All results below come from a machine-learned surrogate that estimates what the named method would give; none is a calculation or measurement. Some random noise has been added.

The table lists the ML-HSE06 binding energy (neutral defects, isolated defects minus complex) for the Hfᵢ–Hᵢ pair in dicopper oxide (Cu₂O) (Pn3̄m, no. 224) as 1.3 eV.
Checked the ML-HSE06 complex binding energy (positive means attraction) for neutral defects for H on N's site next to interstitial Ti in BN (F-43m) and got about 5.8 eV.
In this work, the segregation energy (energy change on moving the dopant from inside the semiconductor to its most stable interface site) for the HfN (rock salt)/Si(110) interface with substitutional nitrogen on the Si site (remark: an idealized interface) at the ML-r2SCAN level is -1.8 eV.
Using ML-HSE06, we find that the overall cluster binding energy (all species neutral, positive when more stable than the fully separated parts) for the dopant-decorated vacancy S2Mg2V in diamond cubic silicon is 8.19 eV.
Using ML-r2SCAN, we find that the segregation energy (minimum dopant energy over interface sites minus its energy within the semiconductor) for phosphorus occupying one Ge site at the interface that Ge(111) forms with La (remark: an idealized interface) is -3.4 eV.
Estimated minimum segregation energy (interface minus semiconductor interior, at the most favourable site) for the Hf3Si2/Ge(111) interface with the nitrogen-on-Ge substitution (remark: an idealized interface) (ML-r2SCAN): -4.28 eV.
ML-r2SCAN | a single cobalt interstitial located at the Si(001)/ScRh3 boundary (remark: an idealized interface) | interface segregation energy (referenced to the dopant inside the semiconductor, negative if the best interface site attracts it) | -1.85 eV
In the case of Zn on Ge's site next to interstitial B in zinc-blende SiGe (F-43m, an ordered alloy), the association energy (neutral pair from neutral constituents, > 0 is attractive) from ML-HSE06 is 2.3 eV.
Within ML-HSE06, the Eb for neutral defects (> 0 is attractive) for Bi substituting for Cu next to Li substituting for Cu in Cu2O (cuprous oxide) (Pn-3m, No. 224) comes to about 1.2 eV.
The ML-HSE06 prediction for the binding energy (positive if they attract) (between neutral defects) of the B(i)-Co(i) associate in zincblende CdTe (F-43m) is 2.9 eV.
When vanadium substituting for Zn complexed with the S vacancy in zinc-blende ZnS is treated with ML-HSE06, the complex binding energy (> 0 is attractive) for neutral pair from neutral constituents is about 1.6 eV.
Within ML-r2SCAN+rVV10, the work of separation (relaxed, with the impurity staying on whichever surface gives the lower energy) for Cu(001) on ZrC(110) with 3.8 chlorine atoms per square nanometre trapped beneath the film (remark: this method has passed no lab check, and failed one on pairs that react) comes to 1.72 J/m2.
For the $\mathrm{F_{i}}$-$\mathrm{Pt_{i}}$ complex in α-germanium, the complex binding energy for neutral pair from neutral constituents (energy cost of separating the pair) at the ML-HSE06 level of theory is 1.2 eV.
